Estimates from a network trained on simulations for possibly hypothetical materials (not simulated directly).

We ran an ML model of the study of adsorption in HSE06+D4 (starting from r²SCAN's structures) on the (010) surface of Dy3Ru2GaGe2 (Cmcm) and found that its adsorption energy ΔE_H calculated with HSE06+D4 is -0.8 eV.

When the (011) Li2BaW2O8 surface (P2_1/c, monoclinic) is calculated with an ML model of the study of adsorption in HSE06 (starting from r²SCAN's structures), the energy of adsorption of CO from the Heyd–Scuseria–Ernzerhof (HSE06) functional is -0.2 eV.

When the (116) Ca2HgN2 surface (I4/mmm, tetragonal) is calculated with an ML model of the study of adsorption in HSE06 (starting from r²SCAN's structures), the Ead of H using HSE06 is -0.8 eV.

When the (001) Pd8GeAs2 surface (C2/m, monoclinic) is calculated with an ML model of the study of adsorption in HSE06 (starting from r²SCAN's structures), the energy of adsorption of OH from the Heyd–Scuseria–Ernzerhof (HSE06) functional is 0.7 eV.

When the (101) Ti4B2N surface (I-42m, tetragonal) is calculated with ML-r2SCAN meta-GGA, the CH3 adsorption energy (r2SCAN) is -0.8 eV.

We ran an ML model of the study of adsorption in HSE06 (starting from r²SCAN's structures) on the (10-1) SrCaSb4 surface (Pm, monoclinic) and found that its Ead of O using HSE06 is -0.1 eV.

When the (013) ThCu5Al7 surface (Imm2, orthorhombic) is calculated with ML-RPBE, the E_ads(N) from RPBE is -1.3 eV.

When the (100) Fe3InN surface (Pm-3m, cubic) is calculated with an ML model of the study of adsorption in HSE06 (starting from r²SCAN's structures), the Ead of F using HSE06 is -0.6 eV.

When the (100) HoTaON2 surface (P2_12_12_1, orthorhombic) is calculated with ML-RPBE, the E_ads(O) from RPBE is 1.0 eV.

We ran ML-r2SCAN meta-GGA on the (110) CaLa2B2 surface (I4/mmm, tetragonal) and found that its F adsorption energy (r2SCAN) is -3.1 eV.

We ran ML-r2SCAN meta-GGA on the (01-11) Ba7Nb4WO20 surface (P3m1, trigonal) and found that its F adsorption energy (r2SCAN) is 0.2 eV.

When the (105) Ti2Nb2Rh surface (I4/mmm, tetragonal) is calculated with ML-r2SCAN meta-GGA, the O adsorption energy (r2SCAN) is -3.2 eV.

When the (100) Ti3Nb3Si4Ni9Ge21 surface (I-4m2, tetragonal) is calculated with ML-BEEF-vdW, on RPBE's structures, the BEEF-vdW hydrogen adsorption energy E_ads is -0.2 eV.

When the (010) CaSc2Te4 surface (Pccm, orthorhombic) is calculated with ML-r2SCAN meta-GGA, the NH3 adsorption energy (r2SCAN) is -1.2 eV.

When the (010) Pd7NiIn2Al2 surface (Pmm2, orthorhombic) is calculated with ML-RPBE, the CO adsorption energy (RPBE) is -0.8 eV.

We ran an ML model of the study of adsorption in HSE06 (starting from r²SCAN's structures) on the (100) surface of LiScW2O8 (P-1) and found that its energy of adsorption of CO from the Heyd–Scuseria–Ernzerhof (HSE06) functional is -0.3 eV.

When the (0001) Ti2Al4C5 surface (R-3m, rhombohedral) is calculated with ML-r2SCAN meta-GGA, the F adsorption energy (r2SCAN) is -0.7 eV.

We ran ML-RPBE on the (113) surface of Ni8Al2B (P4/mmm) and found that its E_ads(O) from RPBE is -0.4 eV.

We ran an ML model of the study of adsorption in HSE06 (starting from r²SCAN's structures) on the (331) Fe6GaGe surface (Fm-3m, cubic) and found that its Ead of N using HSE06 is -0.6 eV.

We ran an ML model of the study of adsorption in HSE06 (starting from r²SCAN's structures) on the (001) surface of gallia (Ga2O3) (C2/m, monoclinic) and found that its energy of adsorption of H2O from the Heyd–Scuseria–Ernzerhof (HSE06) functional is -1.0 eV.

When the (121) Y7SnAsSeS4 surface (Imma, orthorhombic) is calculated with ML-r2SCAN meta-GGA, the F adsorption energy (r2SCAN) is -2.4 eV.

We ran ML-BEEF-vdW, on RPBE's structures on the (311) TiCu3Si2 surface (C2/m, monoclinic) and found that its BEEF-vdW hydrogen adsorption energy E_ads is -0.3 eV.

When the (0001) surface of cobalt monosilicide (CoSi) (P-3, trigonal) is calculated with ML-RPBE, the E_ads(O) from RPBE is 0.0 eV.

We ran ML-RPBE on the (201) surface of Fe3W2 (P4/mbm) and found that its CH3 adsorption energy (RPBE) is 0.2 eV.

We ran an ML model of the study of adsorption in HSE06+D4 (starting from r²SCAN+rVV10's structures) on the (001) Na6Sc2Ta3In2Cu3Se18 surface (Fddd, orthorhombic) and found that its adsorption energy ΔE_H calculated with HSE06+D4 is 0.5 eV.

When the (010) surface of Ba3Zr2O7 (Ccce) is calculated with an ML model of the study of adsorption in HSE06 (starting from r²SCAN's structures), the Ead of H using HSE06 is 0.9 eV.

We ran ML-RPBE on the (001) surface of EuNiScGa (Pnma) and found that its E_ads(H) from RPBE is -0.5 eV.

When the (101) surface of AgSnGeS4 (I212121) is calculated with an ML model of the study of adsorption in HSE06+D4 (starting from r²SCAN's structures), the energy of adsorption of CO from the D4-corrected HSE06 hybrid functional is -0.4 eV.

When the (10-10) VBi surface (P6_3/mmc, hexagonal) is calculated with ML-RPBE, the E_ads(O) from RPBE is -1.2 eV.

We ran ML-RPBE on the (11-1) Ga7Al3 surface (C2/m, monoclinic) and found that its E_ads(H) from RPBE is 0.4 eV.

When the (010) SrPdGa2 surface (Cmcm, orthorhombic) is calculated with ML-RPBE, the E_ads(H) from RPBE is 0.0 eV.

When the (113) FeCo4Ga3 surface (P4/mmm, tetragonal) is calculated with an ML model of the study of adsorption in HSE06+D4 (starting from r²SCAN's structures), the energy of adsorption of NH3 from the D4-corrected HSE06 hybrid functional is -1.0 eV.